ML estimates for possibly hypothetical materials (not simulated directly)

Within ML-HSE06 hybrid DFT, the (110) surface of AgTiVO5 (C2/c) (from the bulk band edges) is found to have an ionization energy of 7.81 eV.
The neutral Bi vacancy in Bi2AsSe (R-3m) (Bi-rich conditions) was studied in ML-r2SCAN meta-GGA, where its formation energy equals -0.67 eV.
Within ML-r2SCAN+rVV10 with HSE06 band edges, monolayer Bi2Te3 on Pd(111) (remark: this method failed a lab check) is found to have an electron barrier of -0.41 eV.
a-ZnO–SnO2–Ga2O3 (86.6 mol% ZnO, 10.3 mol% SnO2, 3.1 mol% Ga2O3) was studied in ML-r2SCAN+rVV10 (remark: a learned potential made the glass), where its formation energy equals -1.61 eV/atom.